Neural-network predictions:

Formula & Symmetry & Method & Spontaneous magnetization [T] \\
\hline
La2CuMn & No. 38 & ML-r2SCAN meta-GGA & 0.007 \\